| Crystal | Space group | System | Method | Remark | Defect formation energy of the +1 charge state for EF at the valence band edge [eV] |
|---|---|---|---|---|---|
| MgIn2SnAs4 | I-42m, No. 121 | aluminum on the tin site, at the chemical potential limit most favorable to the defect | ML-r2SCAN+rVV10 with HSE06 band edges | further charges may be stable | 1.50 |
| Ba(OH)Br | Pnma | Br vacancy, in the growth that favours it most | ML-r2SCAN+rVV10 with HSE06 band edges | further charges may be stable | -2.65 |
| Mg2Al2Se5 | P-3m1 | interstitial H, in the growth that favours it most | ML-r2SCAN+rVV10 with HSE06 band edges | further charges may be stable | 0.41 |
| KBa2GeBiO6 | Pca2_1, No. 29 | carbon on the oxygen site, at the chemical potential limit most favorable to the defect | ML-r2SCAN with HSE06 band edges | further charges may be stable | 3.96 |